All values below are estimates from a machine-learned model of what the named method would give, not calculations or measurements. Some random noise has been added.

If you need the pair dissociation energy (energy needed to split the neutral pair into isolated neutral defects) for the nearest-neighbour configuration of substitutional cobalt on the Mo site and an added zirconium atom on top of the layer in 1L-MoSe2, ML-hybrid DFT (HSE06) gives about 3.56 eV.
Estimated binding energy (positive if they attract) (between neutral defects) for the V_Zr-H_i associate in zircon (ZrSiO4) (ML-hybrid DFT (HSE06)): 5.46 eV.
Within the ML-hybrid DFT (HSE06) approximation, the binding energy for neutral defects (isolated defects minus complex) for the Bi_{O}–P_{N} complex in sinoite (N2OSi2) takes the value 0.13 eV.
With exchange and correlation described by ML-hybrid DFT (HSE06), the pairing energy (energy cost of separating the pair) for neutral pair from neutral constituents for Hf on Zn's site next to interstitial O in zinc-blende ZnSe (F-43m) is 4.47 eV.
For reference, the ML-hybrid DFT (HSE06) pairing energy (isolated neutral defects minus neutral pair, positive if bound) for antimony on the S sublattice in the first coordination shell of bromine at a site normally held by S in 1L-WS2 is 2.1 eV.
